Values estimated by a neural network for real and hypothetical materials (not calculations).

ML-r2SCAN with HSE06 band edges run on film of NbS on SiGe (001) (remark: this method failed a lab check) finished: electron barrier = 0.55 eV